# Surrogate-model predictions for known or invented materials (not calculations)

[ML-DFT-r2SCAN] ZrSi/GaN(000-1) Schottky contact: interface energy per unit area = 0.62 J/m²